At the ML-r2SCAN+rVV10 level, C9H7NO4Zn (I4/mmm) shows a me* of 5.5 m_e.

At the ML-r2SCAN level, CdZn7(O2)8 (R-3, #148) shows a me* of 2.59 m_e.

According to ML-r2SCAN, BaSr7Si4O16 (C2221) has a me* of 0.48 m_e.

According to ML-r2SCAN+rVV10, Rb4AsBr3 (P21, #4) has a me* of 0.82 m_e.

According to ML-r2SCAN, RbTl2ReO4 (I-4, #82) has a me* of 1.33 m_e.

According to ML-r2SCAN+U, Te3Sb(PO4)6 (P1, #1) has a me* of 8.7 m_e.

At the ML-r2SCAN level, Zn3(AsO4)2·H2O (P21/c, #14) shows a me* of 0.39 m_e.

At the ML-r2SCAN+U level, Mg30AlPuO32 (P4/mmm, #123) shows a me* of 0.60 m_e.

According to ML-r2SCAN, K2CuPdF6 (I4/mmm, #139) has a me* of 2.40 m_e.

According to ML-r2SCAN, Tl2SnF10 (R-3c) has a me* of 0.50 m_e.

According to ML-r2SCAN, Li3Sc2BiTe6O18 (P-1, #2) has a me* of 1.70 m_e.

According to ML-r2SCAN+rVV10, SnLiScTe2Se (Cmcm, #63) has a me* of 0.52 m_e.

According to ML-r2SCAN+rVV10, GdNpCl6 (C2) has a me* of 23.9 m_e.

At the ML-r2SCAN level, Ca5N2S2 (C2/m, #12) shows a me* of 0.43 m_e.

At the ML-r2SCAN level, CaAlSi4N7 (P63mc, #186) shows a me* of 0.53 m_e.

According to ML-r2SCAN, K3Pb2PaO6 (P-3m1, #164) has a me* of 1.57 m_e.

At the ML-r2SCAN level, KNaTlGaF6 (P42/mmc, #131) shows a me* of 0.83 m_e.

According to ML-r2SCAN+rVV10, Zn4Se3Cl2 (Pmma, #51) has a me* of 0.243 m_e.

According to ML-r2SCAN+rVV10, Cs3BaNa7Cd3Cl18 (P4/nmm, #129) has a me* of 0.55 m_e.

At the ML-r2SCAN level, Na3LiHf2Te6 (C2) shows a me* of 0.74 m_e.

At the ML-r2SCAN level, Ag2B2Se3S (C2, #5) shows a me* of 0.273 m_e.

At the ML-r2SCAN level, Tl6Cr2Co2W6O27 (P-1, #2) shows a me* of 4.4 m_e.

At the ML-r2SCAN+rVV10 level, C15H14INO (P21) shows a me* of 6.0 m_e.

At the ML-r2SCAN level, LaTi2O6(IO3) (Pbcm) shows a me* of 2.33 m_e.